Estimated by a model fitted to DFT

alpha-Al2O3 (space group R-3c), one P atom in place of a host O atom paired with an extra Na atom between lattice sites at nearest-neighbour distance
functional: ML-predicted HSE06
complex binding energy, P_O(-1) + Na_i(+1) → P_O–Na_i(0): 0.82 eV

InGaZnO4 (space group P2/m), Ta_Ga-F_i complex, an ordered alloy
functional: ML-HSE06
binding energy for E_F pinned at mid-gap: 1 eV